# Surrogate-model predictions for possibly hypothetical materials

1. (ZrO2)0.844(Al2O3)0.087(Ta2O5)0.069 glass: ML-r²SCAN (remark: a learned potential made the glass) static dielectric constant 21.3